Surrogate-model predictions

Task: estimate the surrogate HSE06 result for Mg on the Ga site complexed with a Ga-on-As antisite defect in GaAs.
Answer: binding energy (energy cost of separating the pair) for (Ga(As)-Mg(Ga))^- formed from Ga(As)^0 + Mg(Ga)^- 0.36 eV

Q: What does surrogate r²SCAN give for Y migration by the vacancy mechanism in TiO2 in P42/mnm (rutile, on Ti's site, paired with a vacancy of Ti, charge -5)?
A: The migration barrier is 1.98 eV.

Task: estimate the ML-predicted r²SCAN result for interstitial Te diffusion in Ge (1+ charge state).
Answer: migration barrier 1.26 eV

Q: What does estimated HSE06 give for Ta on the W site complexed with Ag on the W site in 2H-WSe2?
A: The binding energy (energy cost of separating the pair) for Fermi energy at the conduction band edge is -0.83 eV.

Q: What does ML-estimated HSE06 give for Zr on the Hf site complexed with K on the Hf site in polar orthorhombic HfO2 in Pca21, #29 (remark: shallow levels aren't counted)?
A: The ε(0/+) − E_v is 0.96 eV.

Q: What does ML-HSE06 give for a Cl interstitial defect complexed with Sb on the Ga site in GaN (remark: shallow levels aren't counted)?
A: The ε(+/2+) − E_v is 1.51 eV.

Task: estimate the estimated r²SCAN result for interstitial Pt diffusion in rhombohedral YOF in R-3m, #166 (2+ charge state).
Answer: migration barrier 1.91 eV

Q: What does ML-estimated HSE06 give for Ti on the Si site complexed with Pt on the Si site in 4H-SiC (remark: shallow levels aren't counted)?
A: The ε(0/+) − E_v is 0.32 eV.

Task: estimate the ML-predicted HSE06 result for a Ni interstitial defect complexed with a Li interstitial defect in Si.
Answer: binding energy (energy cost of separating the pair) for neutral pair from neutral constituents 0.08 eV

Task: estimate the ML-HSE06 result for Ge on Hf's site next to Li on Hf's site in HfZrO4 in Pc (an ordered alloy) (remark: shallow levels aren't counted).
Answer: ε(5-/3-) − E_v 4.68 eV

Q: What does estimated HSE06 give for Lu on In's site next to a vacancy of O in bixbyite In2O3 in Ia-3?
A: The binding energy (energy cost of separating the pair) for neutral pair from neutral constituents is -0.23 eV.

Task: estimate the ML-estimated r²SCAN result for interstitial W diffusion in cuprite Cu2O in Pn-3m, #224 (4+ charge state).
Answer: migration barrier 1.26 eV